| formula | space group | functional | reflectance below the gap |
|---|---|---|---|
| FeO8SbSn2 | Immm | ML-HSE06 | 0.117 |
| B15Co2Cu3O30Rh | Cmcm | ML-r2SCAN and HSE06 | 0.081 |
| Ge2O7Rh2 | Fd-3m | ML-HSE06 | 0.167 |
| Sn3Mo2W4O18 | P21 | ML-r2SCAN+U+rVV10 and HSE06 | 0.169 |
| InLiMg3S5 | P1 | ML-r2SCAN | 0.115 |
| As16Ca3Ge9Se12Te8 | Pm | ML-r2SCAN and r2SCAN+rVV10 | 0.342 |
| BaO3PtSr | C2/m | ML-HSE06 | 0.139 |
| ordered CaTe0.5S0.5 | R-3m | ML-r2SCAN and r2SCAN+rVV10 | 0.158 |
| LaO4Sb | C2221 | ML-r2SCAN | 0.109 |
| LiS8Sc5 | F-43m | ML-r2SCAN | 0.173 |
| YInO3 | R3c | ML-HSE06 | 0.107 |
| Br3Ga | C2/m | ML-HSE06 | 0.086 |
| Bi4MgS7 | P-31m | ML-r2SCAN and r2SCAN+rVV10 | 0.279 |
| BaCa2Te4Zn | P21/c | ML-HSE06 | 0.184 |
| MoSiSe2S2 | P3m1 | ML-r2SCAN and r2SCAN+rVV10 | 0.263 |
| As2O9Zr2 | C2/m | ML-HSE06 | 0.080 |
| LaO7Sc3Sr | P-1 | ML-r2SCAN | 0.120 |
| LuMoO4 | P2/c | ML-r2SCAN+U and HSE06 | 0.144 |
| ilmenite-type CoO3Ti | - | ML-r2SCAN and r2SCAN+rVV10 | 0.182 |
| O12V3Y4Zn | P-1 | ML-HSE06 | 0.137 |
| O12Sr3V5 | I41/acd | ML-HSE06 | 0.141 |
| Ca4Cr3O10 | I4/mmm | ML-HSE06 | 0.163 |
| As2O9Te2 | C2/m | ML-r2SCAN | 0.111 |
| CaNNbO2 | P4mm | ML-HSE06 | 0.137 |
| NiGeS3 | C2/m | ML-HSE06 | 0.184 |
| S2Se2Sr2Ti | Ama2 | ML-r2SCAN and r2SCAN+rVV10 | 0.177 |
| Ge2NiO6Zn | R-3 | ML-r2SCAN | 0.114 |
| CuO2Zn | Pna21 | ML-HSE06 | 0.124 |
| KLaO4Si | P21/c | ML-HSE06 | 0.072 |
| Cu2HfTe2 | C2/c | ML-HSE06 | 0.357 |
| Ba2Sc2SiO7 | P2/m | ML-r2SCAN | 0.098 |
| O26Sn3Ti6Y4Zr | P-4 | ML-r2SCAN | 0.144 |